Neural-network predictions:

ML-r2SCAN run on Ba2TiO4 in Pnma, (001) surface, from the bulk band edges finished: ionization energy = 4.52 eV
ML-r2SCAN run on BaSbF7 in P21/m, (100) surface, from the bulk band edges finished: ionization energy = 9.47 eV
ML-HSE06 run on As1 Cl6 K1 Tl2(10-10) surface in R-3, from the bulk band edges finished: ionization energy = 6.57 eV
ML-HSE06 run on Br1 Cl3 In4 Sb8 Se16(110) surface in P-1, from the bulk band edges finished: ionization energy = 6.12 eV
ML-HSE06 run on Zn2SeS in P-4m2, (112) surface, from the bulk band edges finished: ionization energy = 6.45 eV
ML-HSE06 run on As2 Hf2 O9(001) surface in C2/m, from the bulk band edges finished: ionization energy = 7.75 eV
ML-r2SCAN run on Ca1 Ir2 O6(2-1-11) surface in P-31m, from the bulk band edges finished: ionization energy = 5.66 eV
ML-HSE06 run on Ca1 O1 Se1 Zn1(110) surface in Cmc2_1, from the bulk band edges finished: ionization energy = 5.74 eV